* amorphous zirconia–Ga$_3$Hf interface, interfacial oxygen 4.5 nm⁻²: ML-r²SCAN (remark: a learned potential made the glass) ideal work of separation with unrelaxed surfaces 3.29 J/m²
* amorphous hafnium silicate–crystalline hafnium interface: ML-r²SCAN (remark: a learned potential made the glass) ideal work of separation with unrelaxed surfaces 3.13 J/m²
* Sr3W on amorphous ZrO2: ML-r²SCAN (remark: a learned potential made the glass) ideal work of separation with unrelaxed surfaces 3.10 J/m²
* IrSi on amorphous ZrO2: ML-r²SCAN (remark: a learned potential made the glass) ideal work of separation with unrelaxed surfaces 2.07 J/m²
* amorphous hafnium silicate–Pd$_3$Sr interface: ML-r²SCAN (remark: a learned potential made the glass) ideal work of separation with unrelaxed surfaces 1.50 J/m²
* amorphous hafnium oxide–crystalline MoScC$_2$ interface: ML-r²SCAN (remark: a learned potential made the glass) ideal work of separation with unrelaxed surfaces 2.14 J/m²
* amorphous silica–AlFe interface: ML-r²SCAN (remark: a learned potential made the glass) ideal work of separation with unrelaxed surfaces 0.70 J/m²
* Sr3Ru on amorphous ZrO2: ML-r²SCAN (remark: a learned potential made the glass) ideal work of separation with unrelaxed surfaces 2.85 J/m²
* amorphous alumina–Cd$_3$Zr interface: ML-r²SCAN (remark: a learned potential made the glass) ideal work of separation with unrelaxed surfaces 0.87 J/m²
* amorphous zirconia–Ta$_3$Fe interface: ML-r²SCAN (remark: a learned potential made the glass) ideal work of separation with unrelaxed surfaces 3.69 J/m²
* TcCu on amorphous SiO2: ML-r²SCAN (remark: a learned potential made the glass) ideal work of separation with unrelaxed surfaces 0.65 J/m²
* InSi3 on amorphous HfO2 with 2 O/nm² between them: ML-r²SCAN (remark: a learned potential made the glass) ideal work of separation with unrelaxed surfaces 2.39 J/m²